Estimated by a model fitted to DFT

- CuGaS2(101)/cubic CdS(110) interface: ML-estimated r2SCAN+rVV10 work of separation per unit area 0.8 J/m²
- CuAl2(101)/Tm(0001) interface: ML-estimated r2SCAN+rVV10 work of separation per unit area 3 J/m²
- hexagonal BN(0001)/ScPtSb(110) interface: ML-estimated r2SCAN+rVV10 work of separation per unit area 0.4 J/m²
- Re(0001) on B-ended ScB2(0001) (aluminium diboride structure): ML-estimated r2SCAN+rVV10 (remark: this method has passed no lab check, and failed one on pairs that react) interface separation energy 6.2 J/m²
- Al3Sc(111)/TaN-terminated tungsten carbide-type TaN(10−11) interface: ML-estimated r2SCAN+rVV10 (remark: this method has passed no lab check, and failed one on pairs that react) interface separation energy 3 J/m²
- Pm-3m FeCo(110) on P-3m1 BaMg2Bi2(10-11): ML-estimated r2SCAN+rVV10 (remark: this method failed a lab check: work of separation) work of separation per unit area 1.6 J/m²
- MoP(10-11)/Ni3Si(111) interface: ML-estimated r2SCAN+rVV10 work of separation per unit area 4.1 J/m²
- Zn(0001)/polar orthorhombic hafnia-type HfO2(110) interface: ML-estimated r2SCAN+rVV10 (remark: this method failed a lab check: a work of adhesion's change between two substrates) interface separation energy 1 J/m²